At the ML-r2SCAN level, MoTaO (P4₂/mnm, #136) shows an estimated energy band gap of 0.0 eV.